Formula & Symmetry & Functional & Result \\
\hline
Rb2Na4Gd4S9 & C2/m & ML-r²SCAN shifted to the HSE06 gap & n(589 nm) 2.23 \\
Ho₂Cd₇Si₁₀Rh & No. 187 & ML-r²SCAN & C12 65 GPa \\
Sr₄Y₂Ti₁₈Si₃Ni₃ & No. 187 & ML-r²SCAN & imaginary part of the interband dielectric function at 1 eV 36.3 \\
Mg₂CoO₂Cl₂ & No. 63 & ML-HSE & sub-gap reflectivity R 0.080 \\